Calculated results with some random noise added

Crystal & Symmetry & Case & Functional & Remark & Result \\
\hline
monoclinic HfO2 & P21/c & Ti on the Hf sublattice with the F interstitial as its nearest neighbour & approximate HSE06 & Ti_Hf–F_i can rearrange into a lower defect & -2/-3 ionization level above the VBM 5.12 eV \\
cubic BAs & F-43m & Si on B's site next to Si on B's site & approximate HSE06 & - & E(+2/+1) − E_VBM 1.39 eV \\